interface between Ni3Ge and GaSb(100) by ML-r2SCAN → interface energy 0.94 J/m²
Ba14CoHf12TaO42 in No. 156, C_O, at the defect's most favorable μ limit by ML-r2SCAN with HSE06 band edges (remark: further charges may be stable) → formation energy with Fermi level in mid gap 4.71 eV
Rh2Pd4AuSb in R-3m, (01-18) surface by ML-r2SCAN → surface energy 1.37 J/m2
Al(001) on Ti2N(111) (anti-rutile structure) by ML-r2SCAN+rVV10 (remark: this method failed a lab check) → work of separation 2.44 J/m²
I41/amd SrCu2O2(100) on P63/mmc MoS2(0001) by ML-r2SCAN+rVV10 (remark: this method failed a lab check) → work of separation 0.61 J/m²
HoSeBr in No. 59, H_i by an ML model of the study of a defect (r2SCAN+rVV10, against HSE06's band edges) (remark: further charges may be stable) → defect's formation energy in mid-gap, under the growth that favours it 1.84 eV
Cd5Al6Sb4O24 in No. 98 by ML-HSE06 → static dielectric constant 10.6
(121)-oriented AgO surface in No. 13, from the bulk band edges by ML-r2SCAN+U → ionization potential 5.97 eV